Estimates, from a fitted model

For each compound: ML-estimated thermal conductivity [W/(cm K)]; ML-estimated Debye temperature [K]; ML-estimated average atomic volume [Å³]; ML-estimated bulk modulus B [GPa]
Y3ONSe0.08S1.92 0.0308, 370, 19.05, 95
YS5.723H0.177 (Pm-3m) 0.0184, 230, 23.8, 21.7
Pt0.9Pb0.1 0.256, 210, 15.73, 236
NiP3Rh2 0.073, 410, 13.39, 186
Ag0.8Rb0.2Cl 0.00297, 140, 24.9, 27.0
NaNdTi2O6 0.0195, 560, 11.69, 158
Co2SnS3 0.0238, 360, 16.43, 82
Ca4PrRh3O10 0.0243, 430, 12.25, 150
Ce2Cr3Br3O6 0.0266, 310, 16.62, 64
CePdO4 0.077, 390, 12.37, 170
MgGa2GeS6 (#146) 0.0177, 300, 21.8, 41.9
Pb2TiMnO6 0.0197, 320, 12.32, 103
CsAgTe 0.0075, 140, 36.7, 21.9
Rb3Eu2F7 0.0161, 240, 21.2, 35.5
BaSiAg2Se4 0.00469, 180, 25.8, 42.3
SnTe3 0.0362, 150, 32.3, 27.0
CrOF 0.083, 560, 10.75, 126
LaTa4P12 0.051, 460, 16.62, 143
CuH2 0.059, 410, 7.43, 60
Mn2PbS3 0.0128, 250, 20.9, 53
Sc0.76Yb1.24Si2O7 0.0427, 540, 12.15, 157
Sr4GdB3O10 (#8) 0.0154, 410, 13.62, 93
InNa5Rb3S10Sb3 0.0064, 200, 27.3, 20.5
BaSrBiSe3F 0.0067, 200, 27.7, 39.5
YbCd2Si2 (#164) 0.168, 260, 21.0, 69
CdSiN2 (I-42d) 0.135, 550, 11.72, 188
Ca4Zr3O10 (#69) 0.0301, 590, 13.16, 146
AlTe2Pt3 0.129, 170, 20.0, 91
ZnSnSb0.25P1.75 0.0315, 330, 23.5, 68
GdPtAu 0.244, 190, 20.2, 124
NaI0.15Cl0.85 0.0242, 270, 24.6, 22.8
CsCo2Se3 0.0168, 160, 26.3, 21.8